These calculated values have been blurred a little, so none is exact

| Formula | Case | Method | Transition level above valence band (+2/+1) [eV] |
|---|---|---|---|
| α-aluminium oxide | C-Ga pair (C$_{\mathrm{Al}}$–Ga$_{\mathrm{Al}}$) | approximate HSE06 | 0.11 |